Au7P10I (P-62m) by ML-DFT-r2SCAN → predicted band gap 0.58 eV
SrBe5P4 (#10) by ML-DFT-r2SCAN → energy of formation -0.57 eV/atom
PbSbF7(101) (#4) by ML-r²SCAN+rVV10 → surface energy 0.34 J/m2
amorphous tellurium zinc titanium oxide (Zn/(Te+Zn+Ti) = 0.26, Ti/(Te+Zn+Ti) = 0.04) by ML-r²SCAN+rVV10 (remark: a learned potential made the glass) → density 5.46 g/cm³
amorphous As oxynitride with 35% N by ML-DFT-r2SCAN (remark: a learned potential made the glass) → formation energy -1.20 eV/atom
β-In0.25Al0.75GaO3/β-In0.5Al1.5O3 heterojunction, (010) orientation, at the in-plane lattice constant of β-Ga2O3 by an ML model of a dielectric-dependent hybrid+SOC (remark: this method failed a lab check) → electron barrier from the first layer into the second 0.30 eV
Ba2Ni3RuGa4 (P-4m2) by ML-DFT-r2SCAN → plasma frequency 3.21 eV
monolayer α-In2Se3 (tetrahedral In down) on Au(111) by ML-r²SCAN+rVV10 → unrelaxed work of separation 0.51 J/m²
a-SiLaON (30.8 at.% Si, 7.2 at.% La, 40.9 at.% O and 21.1 at.% N) by ML-r²SCAN with HSE06's shift (remark: a learned potential made the glass; this method failed a lab check) → predicted Tauc gap 5.08 eV
Fe3Ti2Bi(PO4)6 (#146) by ML-DFT-HSE06 → predicted band gap 1.42 eV
Al2Mg3(121) (#83) by ML-DFT-r2SCAN → surface energy 0.75 J/m2
AgMgAsS3 (P213) by ML-DFT-r2SCAN → electronic permittivity by r2SCAN 5.76
Sr2Si (distrontium silicide) (#62), Sr-site La (LaSr), in the growth that favours it most by ML-r²SCAN with HSE06 band edges (remark: further charges may be stable) → formation energy with Fermi level in mid gap -0.12 eV
Hf (P6/mmm), dilute Mg solute by ML-DFT-r2SCAN → heat of solution from its element 0.43 eV
a-Se-Sb-Sn-Ta (31 at.% Sb, 9 at.% Sn and 7 at.% Ta, balance Se) by ML-r²SCAN with HSE06's shift (remark: a learned potential made the glass; this method failed a lab check) → predicted Tauc gap 1.04 eV
TiVB(10-13) (#194) by ML-DFT-PBEsol → work function 3.96 eV
monolayer SnSe2 on WSi2(110) by ML-r²SCAN+rVV10 with HSE06 band edges (remark: this method failed a lab check) → electron barrier 0.11 eV
Al0.3125In0.6875P/Ga0.375In0.625As heterojunction, (001) orientation, at the in-plane lattice constant of GaAs by ML-HSE06+SOC (remark: this method failed a lab check) → hole barrier from the first layer into the second -0.77 eV
a-Nb0.9Ti0.1O2.45 deposited on InGaP2 by ML-r²SCAN with hybrid band edges (remark: a learned potential made the glass; this method failed a lab check) → electron barrier 0.60 eV
amorphous silicon aluminum lanthanum boron oxide (Al/(Si+Al+La+B) = 0.33, La/(Si+Al+La+B) = 0.21, B/(Si+Al+La+B) = 0.03) by ML-DFT-r2SCAN (remark: a learned potential made the glass) → static dielectric constant 9.1
ordered Rb0.5K1.5Te (#115) by ML-DFT-r2SCAN → static permittivity 5.91
Hf2RuRh3 (#99) by ML-DFT-r2SCAN → bulk modulus 220 GPa
Ta2NbAu2 (I4/mmm) by ML-DFT-r2SCAN → predicted band gap 0.00 eV
RbNb9N6Se6(10-11) (#162) by an ML model of the study of adsorption in HSE06 (starting from r²SCAN's structures) → adsorption energy of O by HSE06 -0.43 eV